Surrogate-model predictions

Crystal, Space group, Case, Functional, Result
monoclinic ZrO2, -, W-on-Zr substitution immediately neighbouring the Sn_Zr substitutional defect, estimated HSE06, binding energy (positive if they attract) (Sn_Zr(0) + W_Zr(0) → Sn_Zr–W_Zr(0)) 0.09 eV
wurtzite GaN, P63mc, complex of Na substituting for Ga and P substituting for N, ML-estimated HSE06, fixed-charge binding energy (q = +5) 3.7 eV
"In0.5Ga0.5As, with In and Ga in alternate (001) planes (the real alloy is mostly random)", -, one N atom in place of a host As atom next to Sc substituting for In, ML-predicted HSE06, energy gain upon N_As(0) + Sc_In(0) → N_As–Sc_In(0) 0.22 eV
antiferrodistortive SrTiO3, -, Ca on Sr's site next to S on O's site, ML-HSE06, reaction energy gain for Ca_Sr(0) + S_O(+4) → Ca_Sr–S_O(+4) 0.19 eV
anatase TiO2, -, "nearest-neighbor pair of an extra, interstitial Fe atom and a F atom at an interstitial site", ML-predicted HSE06, binding energy (attraction positive) for F_i(-1) + Fe_i(+1) → F_i–Fe_i(0) 0.23 eV
fluorite CaF2, -, "interstitial nickel next to an extra, interstitial nickel atom", ML-predicted HSE06, complex binding energy for total charge -2 0.17 eV
2H-WS2, P63/mmc, La_W-V_W pair, surrogate HSE06, energy released by the reaction La_W(0) + v_W(0) → La_W–v_W(0) 2.59 eV
zinc-blende GaAs, -, complex of a Ti_Ga substitution and a manganese interstitial, ML-predicted HSE06, "energy lowering upon pairing, Ti_Ga(+1) + Mn_i(+1) → Ti_Ga–Mn_i(+2) 0.09 eV"